Task: estimate the ML-HSE06 with spin–orbit coupling result for the Al0.875In0.125As–Al0.25Ga0.75As0.625Sb0.375 heterointerface, coherently strained to (110)-oriented GaAs.
Answer: predicted band gap of Al0.875In0.125As 1.79 eV